This document contains no calculations or measurements, only machine-learned estimates of what each named method would give. Some random noise has been added.

ML-r2SCAN | interstitial Cl at the interface of SiGe3(001) with an overlayer of amorphous Hf0.7Ga0.3O1.85 (remark: an idealized interface; a learned potential made the glass) | dopant segregation energy (best interface site relative to the semiconductor interior, negative if the interface is preferred) | -3.5 eV
ML-r2SCAN puts the best-site segregation energy for S substituting for Si where ZrGe2 meets SiGe(110) (remark: an idealized interface) at -2.0 eV.
ML-r2SCAN puts the energy of segregation (dopant at the optimal interface site minus dopant in the semiconductor) for Pd on Si(110) with interstitial Hf at the interface (remark: an idealized interface) at -3.0 eV.
What does ML-r2SCAN give for the segregation energy (energy change on moving the dopant from inside the semiconductor to its most stable interface site) of N substituting for Ge where Ni3Si (Cu3Au type) meets Ge(001) (remark: an idealized interface)? -2.2 eV.
This section concerns one Zr atom in an interstitial position at the junction of Sn and Ge(111) (remark: an idealized interface), whose best-site segregation energy in ML-r2SCAN is -1.97 eV.
Based on ML-r2SCAN, the best-site segregation energy (interface minus semiconductor interior) for an extra Cr atom between lattice sites at the interface of SiGe(001) with an overlayer of Ag (remark: an idealized interface) is estimated at about -0.48 eV.
For the best-site segregation energy for the W interstitial at the buried interface of ZrSi-covered Ge(001) (remark: an idealized interface), the ML-r2SCAN value is -4.5 eV.
System: a single Ga atom replacing Ge at the boundary between Ge(001) and a film of Pd5B2 (remark: an idealized interface); functional: ML-r2SCAN; segregation energy (final minus initial energy as the dopant leaves the semiconductor interior for the best interface site): -0.3 eV.
For a system consisting of interstitial Pt at the interface of EuSi2 (ThSi2 type) on Ge(110) (remark: an idealized interface), the ML-r2SCAN interface segregation energy is about -3.84 eV.
If you need the segregation energy per atom (most stable interface position minus a position inside the semiconductor) for substitutional P on the Si site at the buried interface of Pt7Cu-covered Si(110) (remark: an idealized interface), ML-r2SCAN gives about -1.2 eV.
As for the Pd interstitial where Mo3Si (A15) meets Ge(111) (remark: an idealized interface), the segregation energy (dopant energy at the best interface site minus that inside the semiconductor) with ML-r2SCAN comes out at -2.6 eV.
Density functional theory with ML-r2SCAN puts the interfacial segregation energy (energy at the preferred interface site, taking the semiconductor interior as zero) for the CaSi/Si(110) heterointerface hosting an extra Co atom between lattice sites (remark: an idealized interface) at -1.6 eV.
